Learned estimates of DFT results (not calculations).

Mg3Al2P4 in P-42m, antisite P on the Mg sublattice (P_Mg)
functional: ML-DD-RSH-CAM
remark: further charges may be stable
E(+1/0) - E_VBM: 1.45 eV